Please note that all values here are machine-learned estimates of the indicated method's results, not actual calculations or measurements. Some random noise has been added.

Within ML-estimated HSE06, the binding energy (cost of moving the two defects far apart, all species neutral) for one Nb atom in place of a host Si atom adjacent to Y occupying one Si site in SiGe (F-43m) comes to 1.47 eV.
As for an interstitial Cl atom and Re at a site normally held by Ti side by side in tetragonal SrTiO3, the binding energy (neutral pair relative to its separate neutral parts, positive if bound) with ML-estimated HSE06 comes out at 2.0 eV.
As for an overlayer of RuAl(110) on tungsten carbide-type MoC(10-10) with 2.7 atoms of Ti per square nanometre at the buried interface (remark: not checked against measurements), the relaxed work of separation with ML-estimated r2SCAN comes out at 2.6 J/m2.
ML-estimated HSE06 | the first-neighbour pair formed by a single Mg atom replacing Si and interstitial C in silicon | association energy (energy released on pairing, with all species neutral) | about 2.4 eV
Within the ML-estimated r2SCAN approximation, the segregation energy (dopant energy at the best interface site minus that inside the semiconductor) for interstitial Ti at the interface of Si(001) with an overlayer of Sr (remark: an idealized interface) takes the value about -1.1 eV.
System: the interface between CuZn(110) and Ni2B(101) (CuAl2 structure) containing 4.2e14 O atoms per square centimetre (remark: not checked against measurements); functional: ML-estimated r2SCAN; film-substrate work of separation (including relaxation, with the impurity remaining on the surface where it is more stable): 2.1 J/m2.
For germanium with substitutional Na sitting right next to one P atom in place of a host Ge atom, ML-estimated HSE06 gives the pair binding energy (energy of the isolated neutral defects minus that of the neutral pair) as 1.7 eV.
The ML-estimated HSE06 neutral-state binding energy for Bi at a site normally held by O and the V_O defect on neighbouring sites in CeO2 (Fm-3m) is 2.2 eV.
Within ML-estimated r2SCAN, the segregation energy (final minus initial energy as the dopant leaves the semiconductor interior for the best interface site) for the Cl_i defect at the interface between Ca and Si(110) (remark: an idealized interface) comes to -6.4 eV.
Based on ML-estimated r2SCAN, the segregation energy per dopant atom for the Mo_i defect where TiAl2 meets Si(001) (remark: an idealized interface) is estimated at about -2.14 eV.
Note on a single Br atom replacing O directly beside one Ti atom in place of a host Mg atom in MgO: pair binding strength (energy by which the neutral pair lies below its separate neutral constituents) with ML-estimated HSE06 is about 0.0 eV.
For the film-substrate work of separation (including relaxation, with the impurity remaining on the surface where it is more stable) for the Au(111)/corundum-type Ga2O3(11-20) interface with O at 0.82 monolayer coverage (remark: this method failed a lab check: a work of adhesion's change between two substrates), the ML-estimated r2SCAN+rVV10 value is about 0.9 J/m2.
What does ML-estimated HSE06 give for the stepwise interstitial binding energy of one S atom in an interstitial position added to a vacant site bordered by three Al in substitutional positions in germanium (remark: all defects neutral)? about 5.41 eV.
For the vacancy-dopant cluster BiZn3V in silicon, the full dissociation energy (cost of separating the cluster into a vacancy and individual dopants, all neutral) at the ML-estimated HSE06 level of theory is about 7.6 eV.
Going by ML-estimated r2SCAN+rVV10, the relaxed work of adhesion for NiSi(111) (MnP structure) coated with Bi(0001), with B at 2.00 monolayer coverage at the boundary (remark: this method has passed no lab check, and failed one on pairs that react) should be 0.8 J/m².
Density functional theory with ML-estimated HSE06 puts the pair dissociation energy (energy needed to split the neutral pair into isolated neutral defects) for Pt occupying one Si site with one Be atom in place of a host Ge atom as its nearest neighbour in SiGe, ordered as zinc blende (the real alloy is random) at 0.69 eV.
With the ML-estimated r2SCAN+rVV10 functional, the relaxed work of adhesion for the Sn(100)/NbO(110) (niobium monoxide structure) boundary decorated with 1.2e15 atoms/cm² of Ti (remark: this method has passed no lab check, and failed one on pairs that react) works out to 3.03 J/m2.
ML-estimated r2SCAN | an interface holding an amount of F equivalent to 0.73 ML between In(101) and rutile-type MgF2(110) (remark: not checked against measurements) | relaxed separation energy per unit area | 0.92 J/m²
